# Surrogate-model predictions for real and hypothetical materials (not simulated directly)

Compound	Space group	Case	Functional	Result
orthorhombic Cs₂BeTiS₄	No. 70	(110) face	ML-r2SCAN+rVV10	ionization energy 4.7 eV
V₂MoO₈ (010) [Cmm2] on a Si (111) [Fd-3m] substrate, lattice match 2	-	-	ML-r2SCAN+rVV10 with HSE06 band edges	valence offset (film less substrate) -1.2 eV